# ML estimates for possibly hypothetical materials (not calculations)

ordered Hg0.25Zn0.75Te in P-3m1, Zn_i migration, ion charge: 2, path: the easiest
functional: ML-HSE06 on a learned potential's paths
migration energy barrier: 0.64 eV

Cs4Tl2Cu2TeSeS2 in P-1, temperature: 300
functional: ML-r²SCAN+rVV10
mean κ_lat at room temperature with no phonon–isotope scattering (r2SCAN phonon BTE): 0.306 W m-1 K-1

Rh(100)/Ti4O5(101) interface
functional: ML-r²SCAN+rVV10
remark: this method failed a lab check
work of separation W_sep: 4.83 J m-2

ZrSn3O8 in P-1, N_O
functional: ML-r²SCAN with HSE06 band edges
remark: further charges may be stable
E(0/1−) - E_VBM: 2.40 eV

Zr2Mg4CaLi2N9 (10-11) in P-3m1
functional: ML-DFT (r2SCAN)
E_vac − EF: 3.59 eV

Sc2Te2Se in Pbcn, interstitial Te, in the growth that favours it most
functional: ML-r²SCAN with HSE06 band edges
remark: further charges may be stable
ΔHf (EF = E_VBM + Eg/2): 1.69 eV

CaGeWO6 in C2/c, Cl on O's site
functional: ML-hybrid DFT (HSE06)
remark: further charges may be stable
E(1+/0) - E_VBM: 3.52 eV

a-Al22.8Ta12.3O64.9
functional: ML-hybrid DFT (HSE06)
remark: a learned potential made the glass
estimated Eg (with band tails): 4.99 eV

Bi2Sc in I4/mmm
functional: ML-r²SCAN+rVV10
shear modulus G: 25.6 GPa

CaTiO3(010)/V2B3(010) interface
functional: ML-r²SCAN+rVV10
remark: this method failed a lab check
work of separation W_sep: 3.42 J m-2

amorphous silicon-arsenic-selenium-sulfur (5 at.% Si, 48 at.% As, 33 at.% Se and 14 at.% S)
functional: ML-r²SCAN+D3
remark: a learned potential made the glass
formation energy: -0.06 eV per atom

K(110) on top of VB(111)
functional: ML-r²SCAN+rVV10
remark: this method failed a lab check
work of separation W_sep: 1.16 J m-2